Approximate values from a learned model for known or invented materials (not first-principles results).

We ran ML-DFT (r2SCAN) on the yttrium copper silicide Y3Cu4Si2 [C2/m, no. 12] and found that its plasma frequency is 3.3 eV.
We ran ML-r2SCAN with HSE06 band edges on InBi/c-BN(110) (remark: this method failed a lab check) and found that its electron barrier is 2.3 eV.
When the (110) surface of Ag2SiSe3 [Cmc21] (from the bulk band edges) is calculated with ML-hybrid DFT (HSE06), the ionization energy is 6.0 eV.
When N on O's site in NdOBr [P4/nmm] is calculated with ML-hybrid DFT (HSE06) (remark: further charges may be stable; 4f levels left out), the transition level above valence band (0/-1) is 1.8 eV.